## cubic HfMo₂O₈ (P2₁3, #198), Oᵢ defect, in the growth that favours it most
ML-r2SCAN with HSE06 band edges results
remark: further charges may be stable
defect formation energy ΔHD,q (q = +2, EF = EV): -1.12 eV

## Li₂Mg₂SiTeS₄ (P2₁, #4), Te_{Si} defect, in the growth that favours it most
ML-r2SCAN with HSE06 band edges results
remark: further charges may be stable
defect formation energy ΔHD,q (q = +2, EF = EV): 0.79 eV

## K₂Mg₂BiSb (P4mm, #99), K_{Mg} defect, in the growth that favours it most
ML-r2SCAN with HSE06 band edges results
remark: further charges may be stable
defect formation energy ΔHD,q (q = +2, EF = EV): 2.00 eV

## Ag₂CdMg₃Ga₂S₈ (P1, #1), V_{Ga} defect, in the growth that favours it most
ML-r2SCAN with HSE06 band edges results
remark: further charges may be stable
defect formation energy ΔHD,q (q = +2, EF = EV): 1.44 eV

## BaSiO₃ (C2/c, #15), Siᵢ defect, in the growth that favours it most
ML-r2SCAN with HSE06 band edges results
remark: further charges may be stable
defect formation energy ΔHD,q (q = +2, EF = EV): -3.75 eV

## Sr₃ZrTi₂O₉ (Pmm2, #25), Zr_{Ti} defect, in the growth that favours it most
ML-r2SCAN with HSE06 band edges results
remark: further charges may be stable
defect formation energy ΔHD,q (q = +2, EF = EV): -0.12 eV

## Cu2B2SeO3 (C2), praseodymium at the copper position, growth conditions giving the lowest defect formation energy
ML-r2SCAN with HSE06 band edges results
remark: further charges may be stable
defect formation energy ΔHD,q (q = +2, EF = EV): 2.47 eV

## La₂Pd₂O₅ (P4₂/m, #84), substitutional vanadium impurity at the Pd site, in the growth that favours it most
ML-r2SCAN with HSE06 band edges results
remark: further charges may be stable
defect formation energy ΔHD,q (q = +2, EF = EV): 0.42 eV